Estimated by a model fitted to DFT

At the ML-estimated r2SCAN meta-GGA level, interstitial vanadium diffusion in SiC (F-43m) (3C, q = +2) shows a migration barrier of 2.87 eV. According to ML-predicted HSE06, a single Lu atom replacing Hf with the Na-on-Hf substitution as its nearest neighbour in o-HfO2 (Pca21) has a complex binding energy, Lu_Hf(-1) + Na_Hf(+1) → Lu_Hf–Na_Hf(0) of 0.67 eV.